Rough figures, taken from calculations and perturbed at random.

Density functional theory with approximate PBE0 puts the E_b (energy cost of separating the pair) for (C_N-P_Si)⁰ formed from C_N⁻ + P_Si⁺ for the P-C pair (P_Si–C_N) in beta-trisilicon tetranitride at about 1.54 eV.
As for the Zn-Li pair (Zn_Ga–Li_Ga) in GaN (gallium mononitride), the E_b (energy cost of separating the pair) for (Li_Ga-Zn_Ga)³⁻ formed from Li_Ga²⁻ + Zn_Ga⁻ with approximate hybrid DFT (HSE06) comes out at -0.89 eV.
For the Zn-Y pair (Zn_Al–Y_Al) in α-aluminium oxide, the E_b (energy cost of separating the pair) for (Y_Al-Zn_Al)⁻ formed from Y_Al⁰ + Zn_Al⁻ at the approximate DFT (r2SCAN) level of theory is 0.3 eV.
According to approximate DFT (r2SCAN), the E_b (energy cost of separating the pair) for (C_Ge-N_Ge)⁰ formed from C_Ge⁰ + N_Ge⁰ for the N-C pair (N_Ge–C_Ge) in Ge (germanium) equals about 0.8 eV.
Estimated E_b (energy cost of separating the pair) for (C_S-O_S)⁰ formed from C_S⁰ + O_S⁰ for the O-C pair (O_S–C_S) in 2H-molybdenum(IV) sulfide (P6₃/mmc) (remark: C_S–O_S(0) has its parts in two layers) (approximate DFT (r2SCAN)): -0.04 eV.
In approximate hybrid DFT (HSE06), the E_b (energy cost of separating the pair) for Fermi level at the conduction band minimum associated with the H-H pair (Hᵢ–Hᵢ) in alpha-quartz silicon(IV) oxide (P3₂21) (remark: the host may rearrange around H_i–H_i(-2)) is -0.56 eV.
In the approximate hybrid DFT (HSE06) description of N on O's site next to Si on La's site in hexagonal La2O3 (P-3m1) (remark: N_O–Si_La(+6) may not be converged; the host may rearrange around N_O(+5); N_O(+5) may not be converged), the E_b (energy cost of separating the pair) for (N_O-Si_La)⁶⁺ formed from N_O⁵⁺ + Si_La⁺ is about 0.89 eV.
With exchange and correlation described by approximate PBE0, the E_b (energy cost of separating the pair) for (C_O-Fe_Ga)⁵⁺ formed from C_O⁴⁺ + Fe_Ga⁺ for C on O's site next to Fe on Ga's site in beta-Ga2O3 (C2/m) (remark: the host may rearrange around C_O–Fe_Ga(+5); C_O–Fe_Ga(+5) may not be converged) is about 1.4 eV.
As for the Nb-Hf pair (Nb_Zr–Hf_Zr) in monoclinic zirconium oxide, the E_b (energy cost of separating the pair) for (Hf_Zr-Nb_Zr)⁻ formed from Hf_Zr⁰ + Nb_Zr⁻ with approximate hybrid DFT (HSE06) comes out at 0.0 eV.
Entry for the H-Ti pair (Hᵢ–Ti_Ga) in β-gallia: approximate hybrid DFT (HSE06) E_b (energy cost of separating the pair) for Fermi level at the conduction band minimum = about 0.0 eV.
The short answer is that the approximate hybrid DFT (HSE06) E_b (energy cost of separating the pair) for Fermi level at the host's own trapped hole's level for the Y-Ta pair (Y_Hf–Ta_Hf) in ordered Hf₀.₅Zr₀.₅O₂ (Pc, ordered alloy phase) (remark: the host may rearrange around Y_Hf(+1)) is 0.0 eV.
For the E_b (energy cost of separating the pair) for Fermi level at the conduction band minimum of a vacancy of Si next to interstitial F in 4H-SiC (P63mc) (remark: v_Si–F_i can rearrange into a lower defect; v_Si(-4) may not be converged; v_Si can rearrange into a lower defect), approximate hybrid DFT (HSE06) yields 1.5 eV.
If approximate DFT (r2SCAN) is used for the N-B pair (N_C–B_C) in 4H-carborundum (P6₃mc), the resulting E_b (energy cost of separating the pair) for (B_C-N_C)⁰ formed from B_C⁻ + N_C⁺ is 0.47 eV.
For the E_b (energy cost of separating the pair) for (Ca_Ga-Gaᵢ)⁰ formed from Ca_Ga⁻ + Gaᵢ⁺ of the Ga-Ca pair (Gaᵢ–Ca_Ga) in beta-gallia, approximate PBE0 yields 0.78 eV.
With approximate hybrid DFT (HSE06), the E_b (energy cost of separating the pair) for (N_O-Vac_Al)⁺ formed from N_O³⁺ + Vac_Al²⁻ for the vacancy-N pair (Vac_Al–N_O) in rhombohedral perovskite lanthanum aluminum oxide is about 5.50 eV.
